Estimates from a network trained on simulations for known or invented materials (not simulated directly).

ML-r2SCAN, quasi-harmonic to first order run on cubic HfSb (Fm-3m) finished: mean linear thermal expansion at 300 K by r2SCAN = 9.8 10⁻⁶/K
ML-r2SCAN, quasi-harmonic to first order run on triclinic Ca6Ge2PbO12 (P-1) finished: mean linear thermal expansion at 300 K by r2SCAN = 10.0 10⁻⁶/K
ML-r2SCAN, quasi-harmonic to first order run on PbRhTe (I4mm) finished: mean linear thermal expansion at 300 K by r2SCAN = 13.1 10⁻⁶/K
ML-r2SCAN, quasi-harmonic to first order run on SrSe2 (I4/mmm) finished: mean linear thermal expansion at 300 K by r2SCAN = 20.4 10⁻⁶/K
ML-r2SCAN run on monoclinic Sc4V6C9 (Cm) finished: mean linear thermal expansion at 300 K = 6.9 ppm/K
ML-r2SCAN, quasi-harmonic to first order run on PtSiO4 (P2/m) finished: mean linear thermal expansion at 300 K by r2SCAN = 4.7 10⁻⁶/K
ML-r2SCAN run on triclinic Ca4Zn2Te3O3 (P1) finished: mean linear thermal expansion at 300 K = 13.6 ppm/K
ML-r2SCAN run on Hf3SnO8 (P212121) finished: mean linear thermal expansion at 300 K = 4.8 ppm/K
ML-r2SCAN, quasi-harmonic to first order run on orthorhombic Y3TiNb8 (Pmm2) finished: mean linear thermal expansion at 300 K by r2SCAN = 7.8 10⁻⁶/K
ML-r2SCAN, quasi-harmonic to first order run on monoclinic Gd2Y2Nb2MoO15 (C2/c) finished: mean linear thermal expansion at 300 K by r2SCAN = 8.2 10⁻⁶/K
ML-r2SCAN, quasi-harmonic to first order run on monoclinic LiPH2S2 (C2/m) finished: mean linear thermal expansion at 300 K by r2SCAN = 30.6 10⁻⁶/K
ML-r2SCAN run on orthorhombic ScTi2Co2Sb3 (Pmn21) finished: mean linear thermal expansion at 300 K = 9.7 ppm/K
ML-r2SCAN, quasi-harmonic to first order run on tetragonal CaZnIn5 (P4/mmm) finished: mean linear thermal expansion at 300 K by r2SCAN = 22.4 10⁻⁶/K
ML-r2SCAN, quasi-harmonic to first order run on monoclinic Al5W2O12 (C2/m) finished: mean linear thermal expansion at 300 K by r2SCAN = 3.8 10⁻⁶/K
ML-r2SCAN, quasi-harmonic to first order run on CaCo6Si3Sb (P-6m2) finished: mean linear thermal expansion at 300 K by r2SCAN = 11.2 10⁻⁶/K
ML-r2SCAN, quasi-harmonic to first order run on orthorhombic Zr6GaN4 (Cmcm) finished: mean linear thermal expansion at 300 K by r2SCAN = 6.9 10⁻⁶/K
ML-r2SCAN run on orthorhombic Sr3ScInSb4 (P212121) finished: mean linear thermal expansion at 300 K = 13.6 ppm/K
ML-r2SCAN, quasi-harmonic to first order run on NaAuO2 (C2/m) finished: mean linear thermal expansion at 300 K by r2SCAN = 18.9 10⁻⁶/K
ML-r2SCAN, quasi-harmonic to first order run on cubic SiBC2 (F-43m) finished: mean linear thermal expansion at 300 K by r2SCAN = 2.7 10⁻⁶/K
ML-r2SCAN run on hexagonal PdRu3 (P-6m2) finished: mean linear thermal expansion at 300 K = 8.3 ppm/K
ML-r2SCAN run on SrSc2O (R-3m) finished: mean linear thermal expansion at 300 K = 13.6 ppm/K
ML-r2SCAN, quasi-harmonic to first order run on Ca2BiP6Ru3Au (Pa-3) finished: mean linear thermal expansion at 300 K by r2SCAN = 9.5 10⁻⁶/K
ML-r2SCAN run on triclinic ZrRuO4 (P-1) finished: mean linear thermal expansion at 300 K = 4.8 ppm/K
ML-r2SCAN+rVV10, quasi-harmonic to first order run on rhombohedral Cs4RbCuSb2 (R-3m) finished: mean linear thermal expansion at 300 K by r2SCAN = 30.7 10⁻⁶/K
ML-r2SCAN, quasi-harmonic to first order run on triclinic ZnScGaO4 (P1) finished: mean linear thermal expansion at 300 K by r2SCAN = 5.7 10⁻⁶/K
ML-r2SCAN+rVV10 run on AgAuSe (R-3c) finished: mean linear thermal expansion at 300 K = 15.0 ppm/K
ML-r2SCAN+rVV10, quasi-harmonic to first order run on Bi4Se3 (R-3m) finished: mean linear thermal expansion at 300 K by r2SCAN = 14.5 10⁻⁶/K
ML-r2SCAN, quasi-harmonic to first order run on W2Sc2C3 (C2/m) finished: mean linear thermal expansion at 300 K by r2SCAN = 5.3 10⁻⁶/K
ML-r2SCAN run on triclinic CsLaNb2O7 (P-1) finished: mean linear thermal expansion at 300 K = 11.1 ppm/K
ML-r2SCAN, quasi-harmonic to first order run on trigonal SrCu2O3 (P-3m1) finished: mean linear thermal expansion at 300 K by r2SCAN = 10.7 10⁻⁶/K
ML-r2SCAN+rVV10 run on hexagonal Sm3MnAlS7 (P63) finished: mean linear thermal expansion at 300 K = 10.9 ppm/K
ML-r2SCAN+U run on spinel nickel germanate finished: mean linear thermal expansion at 300 K = 5.8 ppm/K